## PtZr on amorphous HfO2
ML-r2SCAN results
remark: a learned potential made the glass; this method failed a lab check
effective work function: 3.64 eV

## tetragonal ordered MgTe₀.₂Se₀.₈ (I4̄m2, #119)
ML-r2SCAN and r2SCAN+rVV10 results
static dielectric constant: 6.8

## rhombohedral Al₄FeSi₂MoIr₂ (R3̄m, #166), Fe_Ir–Ir_Fe double antisite, charge: 0
ML-r2SCAN results
energy to exchange two nearby atoms: -0.24 eV

## Zn₀.₂₅Mg₀.₇₅S₀.₄₃₇₅Te₀.₅₆₂₅/MgSTe (Te content 43.75%) heterojunction on Hg₀.₁₂₅Mg₀.₈₇₅Se(001)
ML-HSE06+SOC results
remark: this method failed a lab check
electron barrier from the first layer into the second: 0.15 eV

## amorphous Al41Sb34La25 oxide
ML-r2SCAN results
remark: a learned potential made the glass
predicted gap with tail states: 3.37 eV

## Ta2O5 (C2/m), (100) surface
ML-r2SCAN results
surface energy: 0.85 J/m²

## GaAs(001) contacted by IrSi
ML-r2SCAN results
interface energy: 1.45 J/m²

## orthorhombic Zn₃AlAsSe₃ (Pmn2₁, #31)
ML-HSEsol results
electronic permittivity: 6.53